orthorhombic K2PtSe2 (potassium platinum selenide) in Immm, phosphorus dopant on a selenium site (P_Se); ML-r²SCAN+rVV10, against HSE06's band edges; energy separation between the deepest defect level and the nearest band edge: 0.69 eV
Cs2SiTeS4O2 in Pc; ML-r²SCAN shifted to the HSE06 gap; absorption threshold for vertical transitions at α = 10 μm⁻¹: 3.55 eV
tetragonal FeNi3GeOs4Pt2 in I4/mmm; ML-DFT-r2SCAN; cohesive energy with SOC: 5.66 eV per atom
P63/mmc Hf(10-10) on P-6m2 ZrTe(10-10); ML-r²SCAN+rVV10; work function of Hf minus that of ZrTe: -0.60 eV
amorphous In2O3-SnO2-ZrO2 (molar ratio 53.8:32.3:13.8); ML-r²SCAN with HSE06's shift (remark: a learned potential made the glass; this method failed a lab check); n at 633 nm: 2.112
Y3AlIn2Ga6As12 in P-1; ML-r²SCAN+rVV10; D_calc: 5.39 g/cm³
cubic intermetallic ScZnIn in F-43m; ML-DFT-r2SCAN; bulk modulus (K): 73 GPa
trigonal HfMo2O8 in P-31c; ML-r²SCAN+U; predicted E_g^SOC: 3.74 eV